Estimates from a network trained on simulations for known or invented materials (not calculations)

## CuCo3La2Si4 (P-4m2)
ML-r2SCAN meta-GGA results
hydrostatic bulk modulus: 116 GPa

## Ta4AlAg3 (P63/mmc)
ML-r2SCAN meta-GGA results
hydrostatic bulk modulus: 165 GPa

## Ge5Sb4Hf (I4/m)
ML-r2SCAN+rVV10 results
hydrostatic bulk modulus: 63 GPa

## Co5ZnAl6Zr7 (P1)
ML-r2SCAN meta-GGA results
hydrostatic bulk modulus: 129 GPa